Rough figures, taken from calculations and perturbed at random

Q: What does approximate r²SCAN give for indium interstitial migration in 4H-SiC (+1 charge state)?
A: The migration barrier (within the (0 0 1) plane) is 2.94 eV.